Estimated by a model fitted to DFT

| Crystal | Method | Remark | Work of separation [J/m²] |
|---|---|---|---|
| P21/m TaSe3(10-1) on F-43m BN(110) | ML-predicted r2SCAN+rVV10 | this method failed a lab check: work of separation | 0.29 |
| P63/mmc InGaO3(0001) on R3m MoS2(0001) | ML-predicted r2SCAN+rVV10 | - | 0.31 |
| hexagonal Pm (0001)/orthorhombic MoP2 (021) interface | ML-predicted r2SCAN+rVV10 | - | 2.87 |
| P63mc MoN(10-10) on P-3m1 Ti2O(01-11) | ML-predicted r2SCAN+rVV10 | - | 4.2 |
| rhombohedral CaSnO3 (10-14)/hexagonal CaP (10-10) interface | ML-predicted r2SCAN+rVV10 | - | 1.29 |
| hexagonal Ru (0001)/TiO2 (112) [I41/amd] interface | ML-predicted r2SCAN+rVV10 | this method failed a lab check: work of separation | 1.19 |
| Pnma Ni2Si(100) on Pm-3m LaZn(110) | ML-predicted r2SCAN+rVV10 | - | 3.38 |
| hexagonal ZnO (11-20)/hexagonal LiNbO2 (0001) interface | ML-predicted r2SCAN+rVV10 | - | 1.38 |